Output of a DFT surrogate for possibly hypothetical materials:

With ML-DFT-r2SCAN, we obtain for a (101)-oriented surface of TiSiSb (#129) an E<sub>vac</sub> − E<sub>F</sub> of 4.8 eV.

Calculations on a (0001)-oriented surface of MgAl<sub>2</sub>Te<sub>4</sub> (#164) with ML-r²SCAN+rVV10 yield an ionization potential (IP) of 4.7 eV.

Calculations on Na<sub>5</sub>In<sub>3</sub>P<sub>6</sub>S<sub>21</sub> (#176) with ML-r²SCAN+rVV10 yield an effective hole mass of 4 m₀.

With ML-DFT-r2SCAN, we obtain for ordered Cd<sub>0.25</sub>Zn<sub>0.75</sub>Te (#121) (temperature: 300) a r2SCAN-BTE orientationally averaged lattice thermal conductivity at 300 K in the isotopically pure limit of 8 W m⁻¹ K⁻¹.